| formula | space group | case | functional | remark | result |
|---|---|---|---|---|---|
| PdSm2O4 | P-1 | - | ML-r2SCAN meta-GGA | - | static dielectric constant 15.9 |
| Cs5GeAs3 | Pnma | antisite As on the Cs sublattice, at the chemical potential limit most favorable to the defect | ML-r²SCAN+rVV10 with HSE06 band edges | further charges may be stable | formation energy with Fermi level in mid gap 1.29 eV |
| non-crystalline Si0.76Ca0.2Zr0.04Ox | - | - | ML-r²SCAN+rVV10 | a learned potential made the glass | Young's modulus 66 GPa |
| magnesium carbonate | R-3c | N substituting for O | ML-HSE06 hybrid DFT | further charges may be stable | transition level above valence band (0/-1) 3.51 eV |